crystal, symmetry, method, reflectance (633 nm) [%]
BaSr2As, "R-3m, No. 166", ML-r²SCAN+rVV10, 28.2
AgTa2GeTe4, P2/m, ML-r²SCAN+rVV10, 42.8
BeHfP2, R-3m, ML-r2SCAN, 47.0
Ca2Li4Si3P, "P4mm, No. 99", ML-r2SCAN, 35.1
Zr3Sc3InCo5, "P4/m, No. 83", ML-r2SCAN, 53.9
MoPd2Ga, "P4/mmm, No. 123", ML-r2SCAN, 57.2
CeAlAs, I-4m2, ML-r2SCAN, 41.0
Ca2IrBiN, "P4/mmm, No. 123", ML-r²SCAN+rVV10, 53.6
Pd5Mg, "Cmmm, No. 65", ML-r2SCAN, 67.7
Y4CuSb4Ir, "P2/m, No. 10", ML-r²SCAN+rVV10, 43.6
Ba5Ag2Al3Sn, "P-6m2, No. 187", ML-r2SCAN, 49.5
YPt3Ga5, Cmcm, ML-r2SCAN, 60.0
YTi4B, "P6/mmm, No. 191", ML-r2SCAN, 55.3
GdRhC, "P-1, No. 2", ML-r2SCAN, 47.5
Sn2BiF, "P21/m, No. 11", ML-r²SCAN+rVV10, 55.4
Mg4BaIn2, "Cmmm, No. 65", ML-r2SCAN, 63.7
Sc4Pd5Pt4, "I4/m, No. 87", ML-r2SCAN, 52.7
Ti6AuCo5, "P2/m, No. 10", ML-r2SCAN, 47.5
Co3PtC, "Pm-3m, No. 221", ML-r2SCAN, 58.8
Y4In2Zr3, P-1, ML-r2SCAN, 54.4
ErRhIn5, "P4/mmm, No. 123", ML-r2SCAN, 58.8
Ca3Zn8Ga4PtRh5, "P4/mmm, No. 123", ML-r2SCAN, 59.4
Ba3Np3GeSe8, P42/mcm, ML-r²SCAN+rVV10, 21.4
Sc2ZnAl2, C2/m, ML-r2SCAN, 53.2